compound	symmetry	case	theory	remark	result
Sc₇GaO₁₂	P1	-	ML-DFT (r2SCAN)	-	direction-averaged coefficient of linear thermal expansion (CLTE) at room temperature 6.8 ppm/K
Rb₆SrTl₂Br₁₂F₂	Pma2	-	ML-r2SCAN+rVV10	-	modulus of rigidity (G) 7.2 GPa
C₈H₆FKO₃	P2₁/c	-	ML-r2SCAN+rVV10	-	hole effective mass m_h* 13.8 m0
Fe(110)/zinc blende-type BN(110)	-	-	ML-r2SCAN+rVV10	this method failed a lab check	ideal work of separation (W_sep) 2.53 J/m^2
rhombohedral Ti₈C₅(01-12)/cubic K₂Te(110)	-	-	ML-r2SCAN+rVV10 with HSE06 band edges	this method failed a lab check	n-type Schottky barrier 0.40 eV
W₂NiCu	P1	-	ML-DFT (r2SCAN)	-	enthalpy of formation 0.09 eV atom⁻¹
La₂NbS₃O₁₄	Pc	F_{O} center	ML-hybrid DFT (HSE06)	further charges may be stable	trap level E_t − E_v (0/-1) 1.66 eV
amorphous magnesium aluminum tantalum oxide (Mg₀.₃₉Al₀.₃₂Ta₀.₂₉O₁.₅₉₅)	-	-	ML-r2SCAN+rVV10	a learned potential made the glass	material density 5.26 g/cc